ML-HSE06 gives C$_{11}$H$_{20}$Cl$_{3}$GaN$_{2}$ in P$\bar{1}$, triclinic an estimated bandgap energy of 5.35 eV.
ML-G0W0 with spin-orbit coupling gives Na$_{3}$PBr$_{6}$ in P2$_{1}$/c, monoclinic an estimated bandgap energy of 4.44 eV.
ML-HSE06 predicts that C$_{16}$H$_{16}$O$_{3}$ in P$\bar{1}$, triclinic has an estimated bandgap energy of 3.81 eV.
ML-HSE06 predicts that Sn$_{8}$O$_{3}$(As$_{2}$O$_{5}$)(AsO$_{3}$)$_{2}$ in Aea2, orthorhombic has an estimated bandgap energy of 2.74 eV.
an ML model of an optimally tuned hybrid with spin-orbit coupling gives Li3GaP2 in Cmce an estimated bandgap energy of 2.14 eV.
ML-HSE06 predicts that Ru$_{7}$Nb$_{3}$O$_{20}$ in Cmmm, orthorhombic has an estimated bandgap energy of 0.03 eV.
ML-HSE06 gives Cs$_{2}$Rb$_{4}$Ga$_{3}$Br$_{15}$ in P3, trigonal an estimated bandgap energy of 4.45 eV.
ML-G0W0 with spin-orbit coupling predicts that Ag$_{3}$TlF$_{6}$ in Cmme, orthorhombic has an estimated bandgap energy of 2.12 eV.
ML-HSE06 predicts that TiGa$_{4}$SbP$_{3}$O$_{17}$ in P$\bar{1}$, triclinic has an estimated bandgap energy of 3.71 eV.
ML-HSE06 predicts that GeOsSe in P2$_{1}$/c, monoclinic has an estimated bandgap energy of 1.17 eV.
ML-HSEsol gives Ca8Dy7Ga8AlSe32 in Cm (remark: 4f levels left out) an estimated bandgap energy of 2.36 eV.
ML-HSE06 predicts that LiSnTe$_{3}$ in C2/m, monoclinic has an estimated bandgap energy of 0.67 eV.
ML-DD-r2SCANH with spin-orbit coupling gives Ba$_{3}$Ca$_{2}$Ga$_{5}$Bi$_{5}$O$_{20}$ in Pnma, orthorhombic an estimated bandgap energy of 4.63 eV.
ML-HSE06 gives BaTaCN in P4/nmm an estimated bandgap energy of 0.00 eV.
ML-HSE06 gives LaPrThZnN$_{4}$ in Cm, monoclinic (remark: 4f levels left out) an estimated bandgap energy of 1.95 eV.
ML-HSE06 predicts that AlH$_{3}$AuOF$_{9}$ in P$\bar{3}$, trigonal has an estimated bandgap energy of 3.83 eV.
ML-DD-r2SCANH with spin-orbit coupling gives Ca5Sn2As6 in Pbam an estimated bandgap energy of 0.90 eV.
ML-HSE06 gives Ca$_{2}$ZrHfO$_{6}$ in Pc, monoclinic an estimated bandgap energy of 6.13 eV.
ML-HSE06 gives Rb$_{2}$ZnV$_{3}$F$_{12}$ in R$\bar{3}$m, rhombohedral an estimated bandgap energy of 0.00 eV.
ML-HSEsol predicts that Sr$_{5}$Cu$_{2}$O$_{8}$ in I4/mmm, tetragonal has an estimated bandgap energy of 2.19 eV.
ML-HSE06 gives Ba$_{3}$ThInF$_{13}$ in Pc, monoclinic an estimated bandgap energy of 7.19 eV.
ML-GW (G0W0@r2SCAN) predicts that Li$_{15}$CuTa$_{16}$O$_{48}$ in P$\bar{1}$, triclinic has an estimated bandgap energy of 2.25 eV.
ML-HSE06 gives Cd$_{2}$ZnBeS$_{4}$ in Fmm2, orthorhombic an estimated bandgap energy of 2.99 eV.
ML-GW (G0W0@r2SCAN) gives Rb2(AsF6)F2 in C2/m an estimated bandgap energy of 7.60 eV.
ML-HSE06 predicts that C$_{5}$H$_{12}$AlN in P2$_{1}$/c, monoclinic has an estimated bandgap energy of 6.02 eV.
ML-evGW0 predicts that YAlSeTe$_{2}$ in Pnma, orthorhombic has an estimated bandgap energy of 2.27 eV.
ML-HSE06 predicts that PNH$_{3}$F$_{5}$ in P2$_{1}$/c, monoclinic has an estimated bandgap energy of 9.68 eV.
ML-HSE06 predicts that Ga$_{9}$Ni$_{3}$Sn$_{4}$Pt$_{4}$ in R3m, rhombohedral has an estimated bandgap energy of 0.00 eV.
ML-HSE06 gives SrMn$_{2}$BiAs in I4mm, tetragonal an estimated bandgap energy of 0.72 eV.
ML-HSE06 predicts that KTl$_{2}$Rh$_{3}$O$_{8}$ in R3m, rhombohedral has an estimated bandgap energy of 1.30 eV.
ML-HSE06 predicts that Sm$_{2}$Ge$_{2}$O$_{7}$ in Cmmm, orthorhombic (remark: 4f levels left out) has an estimated bandgap energy of 4.46 eV.
ML-HSE06 gives Be(SCAs)$_{2}$ in P3m1, trigonal an estimated bandgap energy of 0.69 eV.